Approximate values from a learned model for possibly hypothetical materials (not simulated directly)

WPtCu in No. 129 by ML-r²SCAN → predicted Eg 0.00 eV